RuSb on Al$_{2}$O$_{3}$ was studied in ML-DFT-r2SCAN (remark: a learned potential made the glass; this method failed a lab check), where its effective gate work function φ$_{m}$,eff equals 4.65 eV. amorphous SbTeSe (atomic ratio Sb:Te:Se = 23:61:16) was studied in ML-r²SCAN with HSE06's shift (remark: a learned potential made the glass; this method failed a lab check), where its estimated band gap energy by the Tauc method equals 0.60 eV. Within ML-r²SCAN+rVV10, amorphous Hf$_{25.9}$B$_{7}$Y$_{4.1}$O$_{52.3}$N$_{10.7}$ (remark: a learned potential made the glass) is found to have a tensile modulus of 136 GPa. Within ML-DFT-r2SCAN, ZrNbTaRh [P4mm] is found to have a ħω_p of 4.81 eV. Sc$_{2}$RuAl [P4/mmm, No. 123] was studied in ML-DFT-r2SCAN, where its electron-phonon resistivity at 300 K equals 12.7 μΩ cm. Y$_{2}$W$_{2}$O$_{7}$ [P2/c, No. 13] was studied in ML-DFT-r2SCAN, where its low-frequency dielectric constant equals 24.2. Within ML-DFT-r2SCAN, ordered In$_{0.75}$Ga$_{0.25}$P [I$\bar{4}$2m, No. 121] is found to have an average LTC at 300 K excluding isotope scattering, from r2SCAN Boltzmann transport calculations of 44 W m⁻¹ K⁻¹. Within ML-DFT-r2SCAN, a (111) slab of LaAu$_{2}$Si$_{2}$ [P4/nmm, No. 129] is found to have a γ$_{surf}$ of 1.05 J m-2. Within ML-r²SCAN+rVV10, P-4m2 AlGaAs2(100) [zincblende (110)] on Pa-3 RuTe2(111) (remark: this method failed a lab check) is found to have a work of separation of 1.20 J m-2. AlZn2AgPd9Pt2 [Pm] was studied in ML-DFT-r2SCAN, where its average linear thermal expansion coefficient at 300 K equals 12.5 ppm/°C. Within ML-r²SCAN+rVV10, amorphous Co50Ti33B17 oxide (remark: a learned potential made the glass) is found to have an energy of formation of -2.47 eV atom⁻¹. Within ML-r²SCAN+rVV10, a film of cubic MgAg(100) on cubic ScPt(111) (remark: this method failed a lab check) is found to have a work of separation of 2.52 J m-2.